Neural-network predictions for real and hypothetical materials (not calculations)

formula & space group & theory & highest spin moment in any atom-centred sphere [Bohr magnetons] \\
\hline
Co$_2$TiNi & Fm$\bar{3}$m, No. 225 & ML-r2SCAN & 1.50 \\